Machine-learning estimates, not calculations

Task: estimate the ML-predicted r2SCAN+rVV10 result for rhombohedral MoS₂ (0001) on a trigonal MgO₂H₂ (0001) substrate.
Answer: work of separation per unit area 0.3 J/m²

Task: estimate the ML-predicted r2SCAN+rVV10 result for a Re (0001) coating on LaInO₃ (010) (orthorhombic perovskite type) (remark: this method failed a lab check: a work of adhesion's change between two substrates).
Answer: interface separation energy 2.5 J/m²

Task: estimate the ML-predicted r2SCAN+rVV10 result for rock-salt GdSb (100) on an anti-ThCr2Si2-type Gd₂BiO₂ (001) substrate.
Answer: work of separation per unit area 1.5 J/m²

Q: What does ML-predicted r2SCAN+rVV10 give for cubic TaN (100) on a tetragonal AgGaSe₂ (101) substrate (remark: this method failed a lab check: work of separation)?
A: The work of separation per unit area is 1.3 J/m².

Q: What does ML-predicted r2SCAN+rVV10 give for CsCl-type NdZn (100) on a rhombohedral Sb₂TeSe₂ (0001) substrate (remark: this method failed a lab check: work of separation)?
A: The work of separation per unit area is 2 J/m².

Q: What does ML-predicted r2SCAN+rVV10 give for anti-ThCr2Si2-type Gd₂BiO₂ (103) on a L10 MnPt (101) substrate?
A: The work of separation per unit area is 1.9 J/m².

Task: estimate the ML-predicted r2SCAN+rVV10 result for monoclinic Nb₂Se₃ (10-1) on an orthorhombic Sr₂PdO₃ (001) substrate (remark: this method failed a lab check: work of separation).
Answer: work of separation per unit area 0.6 J/m²

Task: estimate the ML-predicted r2SCAN+rVV10 result for D0a TaNi₃ (001) on a hexagonal AlN (10-10) substrate (remark: this method failed a lab check: work of separation).
Answer: work of separation per unit area 2.7 J/m²

Task: estimate the ML-predicted r2SCAN+rVV10 result for cubic CoAl₂O₄ (100) on a rock-salt NdN (100) substrate.
Answer: work of separation per unit area 2.1 J/m²

Task: estimate the ML-predicted r2SCAN+rVV10 result for Pm-3m LaZn(110) on P-3m1 PtTe2(0001).
Answer: work of separation per unit area 1.4 J/m²

Task: estimate the ML-predicted r2SCAN+rVV10 result for orthorhombic Cu₂SnTe₃ (010) on a cubic TmMg (110) substrate.
Answer: work of separation per unit area 1.9 J/m²

Task: estimate the ML-predicted r2SCAN+rVV10 result for kagome CoSn (20-21) on a rhombohedral B₆As (01-12) substrate (remark: this method failed a lab check: work of separation).
Answer: work of separation per unit area 2.8 J/m²

Task: estimate the ML-predicted r2SCAN+rVV10 result for cubic Laves phase PrPt₂ (100) on a B2 TbMg (110) substrate.
Answer: work of separation per unit area 2.8 J/m²

Q: What does ML-predicted r2SCAN+rVV10 give for Fm-3m Pd(100) on Fm-3m Al(100)?
A: The work of separation per unit area is 5.6 J/m².

Q: What does ML-predicted r2SCAN+rVV10 give for cubic Sc₄C₃ (100) on a monoclinic TaON (100) substrate?
A: The work of separation per unit area is 2.5 J/m².

Q: What does ML-predicted r2SCAN+rVV10 give for delafossite PtCoO₂ (0001) on a monoclinic ScAl₃N₄ (010) [wurtzite (11-20)] substrate (remark: this method failed a lab check: work of separation)?
A: The work of separation per unit area is 4 J/m².

Task: estimate the ML-predicted r2SCAN+rVV10 result for cubic LaH₂ (111) on a cubic V₃Sb (110) substrate.
Answer: work of separation per unit area 2.4 J/m²

Q: What does ML-predicted r2SCAN+rVV10 give for trigonal Ti₆O (0001) on a pyrite-type PtAs₂ (100) substrate (remark: this method failed a lab check: work of separation)?
A: The work of separation per unit area is 3.7 J/m².

Q: What does ML-predicted r2SCAN+rVV10 give for hexagonal TaB₂ (0001) on a tetragonal TaMoN (001) substrate?
A: The work of separation per unit area is 3 J/m².

Task: estimate the ML-predicted r2SCAN+rVV10 result for rock-salt PaAs (100) on a monoclinic CoGe (001) substrate.
Answer: work of separation per unit area 3.2 J/m²

Task: estimate the ML-predicted r2SCAN+rVV10 result for hexagonal Co (0001) on an orthorhombic BaCO₃ (100) substrate (remark: this method failed a lab check: work of separation).
Answer: work of separation per unit area 0.5 J/m²

Q: What does ML-predicted r2SCAN+rVV10 give for monoclinic TaSe₃ (001) on a tetragonal ZrO₂ (101) substrate (remark: this method failed a lab check: work of separation)?
A: The work of separation per unit area is 0.3 J/m².

Task: estimate the ML-predicted r2SCAN+rVV10 result for cubic CoCr₂O₄ (100) on a tetragonal ThOTe (001) substrate.
Answer: work of separation per unit area 1.3 J/m²

Q: What does ML-predicted r2SCAN+rVV10 give for tetragonal Hf₂Ge (112) on a rhombohedral B₆As (0001) substrate (remark: this method failed a lab check: work of separation)?
A: The work of separation per unit area is 3.9 J/m².